Compound; Space group; Method; Predicted band gap [eV]
MgSnAs2O7; Ima2; ML-HSE; 4.1
B2O3NH3; R3; ML-HSE; 7.1
C6H8CdClO3P; C2/c; ML-HSE; 5.1
Cu2GaSiPo3S; Cm; ML-DD-r2SCANH with spin-orbit coupling; 0.5
CoV4P2O12; R3; ML-HSE; 2.4
Rb8SeS3; Cm; ML-HSE; 2.7
SnTl8Al4Ge2Te21; P-1; ML-HSE06 with spin-orbit coupling; 0.7
GaY3N; Pm-3m; ML-HSE; 0.0
Ga2Y3CsTe4; P2/m; ML-HSE; 0.0
RuZr3O; Cmcm; ML-HSE; 0.0
AuSiSnS3; Cmcm; ML-HSE; 1.4
CdIn2I8; C2/m; ML-HSE; 2.5
Cd2Ge2SbP3; P222_1; ML-HSE; 1.1
Li2In3ON3; Pmm2; ML-HSE; 1.1
C6H9N7O3; P-1; ML-HSE; 3.7
Ag3Ge10H2N15; Pmm2; ML-HSE; 2.1
Ce2YTeN3; I4/mmm; ML-HSE; 1.4
Ni2B5O9Cl; Pnn2; ML-HSE; 4.8
Ca6ThO8; Fm-3m; ML-DD-r2SCANH with spin-orbit coupling; 6.9
KVO(OH)4; P4/m; ML-G0W0 with spin-orbit coupling; 6.1
LaYF6; P4/n; ML-HSE; 9.6
GaMgS2Cl; P-3m1; ML-HSE; 2.8
Zr16BiLu15O56; C2; ML-HSE; 4.8
Bi2Mn3Ba2O2; I4/mmm; ML-HSE; 0.6